Estimates for ideal, clean interfaces

P6/mmm YCu5(10-10) on P63/mmc Hf(10-10) by ML-r²SCAN+rVV10 => work of separation per unit area 3.8 J m-2
hexagonal Hf(10-10) on top of cubic Sr₃SnO(100) by ML-r²SCAN+rVV10 => work of separation per unit area 2.17 J m-2
orthorhombic V₂C(010) on top of cubic Li(100) by ML-r²SCAN+rVV10 => work of separation per unit area 2.33 J m-2
F-43m YNiSb(100) on Pm-3m RbCaF3(100) by ML-r²SCAN+rVV10 => work of separation per unit area 0.88 J m-2
cubic ZrRh₃(110) on top of tetragonal Ni₃P(110) by ML-r²SCAN+rVV10 => work of separation per unit area 3.46 J m-2
R-3m NaHoS2(10-14) on P4/nmm PbClF(001) by ML-r²SCAN+rVV10 => work of separation per unit area 0.66 J m-2
cubic Ti₃AlC(110) on top of orthorhombic InGaN₂(100) [wurtzite (11-20)] by ML-r²SCAN+rVV10 (remark: this method failed a lab check: work of separation) => work of separation per unit area 3.47 J m-2
rhombohedral RbLuSe₂(0001) on top of tetragonal Ba₂ZrO₄(110) by ML-r²SCAN+rVV10 => work of separation per unit area 0.21 J m-2
P6222 TaGe2(0001) on Fm-3m Co2MnSn(100) by ML-r²SCAN+rVV10 => work of separation per unit area 3.92 J m-2
cubic YAg(110) on top of tetragonal CaWO₄(001) by ML-r²SCAN+rVV10 (remark: this method failed a lab check: work of separation) => work of separation per unit area 1.3 J m-2
Cu(001) on CaTiO3(001) (orthorhombic perovskite structure) by ML-r²SCAN+rVV10 (remark: this method failed a lab check: a work of adhesion's change between two substrates) => interface separation energy 0.97 J m-2
Fm-3m TiC(100) on Pmn21 AgCd2GaS4(100) by ML-r²SCAN+rVV10 (remark: this method failed a lab check: work of separation) => work of separation per unit area 0.84 J m-2
cubic Ir₃Ge₇(100) on top of cubic CdS(100) by ML-r²SCAN+rVV10 (remark: this method failed a lab check: work of separation) => work of separation per unit area 1.45 J m-2
tetragonal MnPd(110) on top of hexagonal NbSi₂(0001) by ML-r²SCAN+rVV10 => work of separation per unit area 3.44 J m-2
Na(110) on CeO2(110) (fluorite structure) by ML-r²SCAN+rVV10 (remark: this method failed a lab check: a work of adhesion's change between two substrates) => interface separation energy 1.2 J m-2
orthorhombic V₂C(110) on top of hexagonal Os(0001) by ML-r²SCAN+rVV10 => work of separation per unit area 5.63 J m-2
cubic VIr₃(110) on top of GaSe(0001) [P6₃/mmc] by ML-r²SCAN+rVV10 (remark: this method failed a lab check: work of separation) => work of separation per unit area 1.32 J m-2
I4/mmm In(110) on Pm-3m YAg(110) by ML-r²SCAN+rVV10 => work of separation per unit area 1.98 J m-2
Pmmn RuB2(110) on Fd-3m SrPd2(100) by ML-r²SCAN+rVV10 => work of separation per unit area 2.94 J m-2
Pm-3m NdCd(111) on P-3m1 MgI2(0001) by ML-r²SCAN+rVV10 (remark: this method failed a lab check: work of separation) => work of separation per unit area 0.43 J m-2
I-42d CuGaSe2(110) on R-3c LaAlO3(10-14) by ML-r²SCAN+rVV10 => work of separation per unit area 0.86 J m-2
hexagonal AlB₂(10-11) on top of cubic MgPd(111) by ML-r²SCAN+rVV10 => work of separation per unit area 2.52 J m-2
P63/mmc Mg(10-10) on Cmcm ScGe(111) by ML-r²SCAN+rVV10 => work of separation per unit area 1.36 J m-2
cubic Th(100) on top of hexagonal NbSi₂(0001) by ML-r²SCAN+rVV10 => work of separation per unit area 3.04 J m-2
Fm-3m Pt(111) on P-3m1 NiTe2(0001) by ML-r²SCAN+rVV10 => work of separation per unit area 2.19 J m-2
hexagonal Zn(10-10) on top of rhombohedral CuInO₂(01-12) by ML-r²SCAN+rVV10 (remark: this method failed a lab check: work of separation) => work of separation per unit area 0.95 J m-2
rhombohedral PdCoO₂(01-15) on top of orthorhombic HfSi(210) by ML-r²SCAN+rVV10 => work of separation per unit area 3.21 J m-2
tetragonal CaCrO₄(100) on top of rhombohedral SbI₃(0001) by ML-r²SCAN+rVV10 => work of separation per unit area 0.25 J m-2
tetragonal TiAlN₂(001) [rock salt (100)] on top of orthorhombic Ru₄Si₃(001) by ML-r²SCAN+rVV10 => work of separation per unit area 2.95 J m-2
cubic ThN(110) on top of cubic TbHg(111) by ML-r²SCAN+rVV10 => work of separation per unit area 2.52 J m-2
P3121 GeO2(10-11) on Pnma Mg2SiO4(100) by ML-r²SCAN+rVV10 => work of separation per unit area 1.4 J m-2
orthorhombic NiFe₂O₄(100) [spinel (110)] on top of monoclinic TiS₃(001) by ML-r²SCAN+rVV10 => work of separation per unit area 0.38 J m-2